Rough figures, taken from calculations and perturbed at random

Formula; Symmetry; System; Theory; Remark; Result
SiC; P63mc; Li migration by the interstitial mechanism, 4H, charge +1; approximate r2SCAN meta-GGA; -; migration barrier (within the (0 0 1) plane) 2.18 eV
titanium dioxide; I4₁/amd, no. 141; interstitial Pd diffusion, anatase, doubly positive; approximate HSE06 hybrid DFT; -; migration barrier (in all three dimensions) 1.23 eV
beryllium oxide; P6₃mc, no. 186; vacancy-assisted diffusion of substitutional C on O sites, wurtzite, doubly negative; approximate r2SCAN meta-GGA; At the highest saddle the closed shell isn't the lowest electronic state; migration barrier (within the (0 0 1) plane) 5.95 eV
boron nitride; F4̄3m, no. 216; interstitial Au diffusion, zinc-blende, singly positive; approximate HSE06 hybrid DFT; -; migration barrier (in all three dimensions) 3.29 eV
MoS2; P63/mmc; Ru migration by the interstitial mechanism, bulk 2H, charge 0; approximate HSE06 hybrid DFT; "At the highest saddle the closed shell isn't the lowest electronic state; If the spin changes on the way, to 2 unpaired electrons, the barrier in r2SCAN could be as low as 0.87 eV; If the spin changes on the way, to 2 unpaired electrons, the barrier in HSE06 could be as low as 0.78 eV"; migration barrier (within the (0 0 1) plane) 0.76 eV
yttrium oxide; Ia3̄, no. 206; vacancy-assisted diffusion of substitutional Al on Y sites, bixbyite, triply negative; approximate r2SCAN meta-GGA; -; migration barrier (in all three dimensions) 1.4 eV
ZrO2; P21/c; Ga migration by the interstitial mechanism, monoclinic, charge +3; approximate HSE06 hybrid DFT; -; migration barrier (within the (1 0 0) plane) 2.21 eV
silicon nitride; P6₃/m, no. 176; interstitial Mn diffusion, β-phase, net charge 0, unpaired electrons: 3; approximate r2SCAN meta-GGA; -; migration barrier (along [0 0 1]) 0.59 eV
silica; P3₂21, no. 154; interstitial Hf diffusion, α-quartz, doubly positive; approximate HSE06 hybrid DFT; "The lowest form's or the saddle's largest moves, in the smaller cell and then in HSE06, add up to over 0.8 Å, so HSE06's value is less sure; At the highest saddle the closed shell isn't the lowest electronic state"; migration barrier (along [0 0 1]) 1.28 eV
zirconium silicate; I4₁/amd, no. 141; vacancy-assisted diffusion of substitutional C on O sites, zircon-type, doubly negative; approximate r2SCAN meta-GGA; -; migration barrier (in all three dimensions) 3.85 eV
gallium antimonide; F4̄3m, no. 216; vacancy-assisted diffusion of substitutional Y on Ga sites, zinc-blende, triply negative; approximate r2SCAN meta-GGA; The lowest form's or the saddle's largest moves, in the smaller cell and then in HSE06, add up to over 0.8 Å, so HSE06's value is less sure; migration barrier (in all three dimensions) 2.23 eV
germanium dioxide; P3₁21, no. 152; interstitial Ar diffusion, α-quartz, net charge 0; approximate r2SCAN meta-GGA; -; migration barrier (along [0 0 1]) 0.08 eV